Calculated results with some random noise added

crystal & symmetry & system & theory & transition level above valence band (+2/0) [eV] \\
\hline
monoclinic hafnium oxide & P2$_1$/c, #14 & defect pair of a Sc dopant on a Hf site and a Sn dopant on a Hf site & approximate hybrid DFT (HSE06) & 0.22 \\